Estimates, from a fitted model

ML-estimated bandgap [electronvolts]:
Ca6Ge6S24H12, 3.62
CsScMo2O8, 3.90
Ba2 Cs1 Cu3 S5, 0.85
Br18 Cl1 Ge3 H1 Tl6, 2.56
AlAs0.89Sb0.11, 1.91
Ce2 Cs1 Cu1 S4, 1.80
Ca2BeAs2, 1.49
P1 Rb1 S6, 2.85
Co1 F9 Mn2 Rb2, 4.09
C1 Ga1 N3 Zn1, 3.68
Rb2Sn0.95Ir0.05Cl6, 3.31
NaGaS2, 3.55
Lu2Se4Hg, 1.27
Ce1 Dy3 Na3 O10 Si1, 3.65
AsRhV (F-43m), 0.22
BiOBr0.9I0.1, 2.29
Eu3 Ge5 Sb4 Se10 Te4, 1.15
Ge0.95EuSi0.05ZnS4, 2.50
Ba0.2Pb0.8FeO3, 1.53
TlCuHfSe0.45S2.55, 1.22
rhombohedral Fe0.05Co0.95GeB2O6 (R-3, #148), 3.49
Na1 P3 Zn4, 1.44
Cu2S3Si0.3Sn0.7, 1.34
cubic Sr0.57Mg0.43S (Fm-3m, #225), 4.17
Br1 Pd1 S2 Sb1, 1.45
H4 Tc1, 3.27
KNa1.6Li0.4BO3, 5.12
MgAg2SiSe4, 2.50
triclinic O11 Ta2 Tl4 (P-1, #2), 2.39
Cd6 Cl2 O5, 2.70
GaP2Se9, 1.90
Y2Zr2O7, 4.80